Estimates, from a fitted model

Reminder to self: ML-estimated electron affinity EA of K<sub>1.25</sub>La<sub>6.525</sub>Y<sub>0.725</sub>Sr<sub>3.5</sub>Se<sub>15</sub> = 2.75 eV. The ML-estimated electron affinity E_A of BrCl<sub>4</sub>FeSb<sub>2</sub>Te<sub>2</sub> lies near 4.43 electron-volts.